Surrogate-model predictions

Calculations on Pm-3m ZrIr3(100) on Fm-3m RbBr(100) with estimated r2SCAN+rVV10 (remark: this method failed a lab check: work of separation) yield a work of separation per unit area of 0.5 J/m^2. With estimated r2SCAN+rVV10, we obtain for Pnma IrSi(010) on P63/mmc MnSb(10-10) a work of separation per unit area of 2.2 J/m^2. Calculations on P63/mmc beryllium(10-10) on a P4/mbm Hf3Si2(100) substrate with estimated r2SCAN+rVV10 yield a work of separation per unit area of 3.7 J/m^2. Calculations on I4/m barium calcium tungstate (110) on a P4/nmm PrSF(001) substrate with estimated r2SCAN+rVV10 yield a work of separation per unit area of 0.8 J/m^2. Calculations on P-62m Pt2Ge(10-10) on an I4/mcm pentavanadium trisilicide (110) substrate with estimated r2SCAN+rVV10 yield a work of separation per unit area of 4.3 J/m^2. With estimated r2SCAN+rVV10, we obtain for Fm-3m palladium(111) on a Fm-3m barium sulfide (100) substrate (remark: this method failed a lab check: work of separation) a work of separation per unit area of 1.4 J/m^2. With estimated r2SCAN+rVV10, we obtain for Cmc21 molybdenum diphosphide (111) on an Im-3m molybdenum(111) substrate a work of separation per unit area of 4.1 J/m^2. Calculations on Cmcm niobium monoboride (001) on a Cmcm CaAg(010) substrate with estimated r2SCAN+rVV10 yield a work of separation per unit area of 1.9 J/m^2. With estimated r2SCAN+rVV10, we obtain for P63/mmc Pt2Si3(0001) on a Pm-3m SmRh(110) substrate a work of separation per unit area of 3 J/m^2. With estimated r2SCAN+rVV10, we obtain for Im-3m W(110) on P21/c Ba2Bi2O5(100) (remark: this method failed a lab check: work of separation) a work of separation per unit area of 1.8 J/m^2. With estimated r2SCAN+rVV10, we obtain for P6/mmm LaZn5(10-10) on a P-3m1 dititanium oxide (01-11) substrate a work of separation per unit area of 2.5 J/m^2. Calculations on P63/mmc gallium selenide (0001) on an I4/mmm bismuth oxyselenide (112) substrate with estimated r2SCAN+rVV10 yield a work of separation per unit area of 0.3 J/m^2.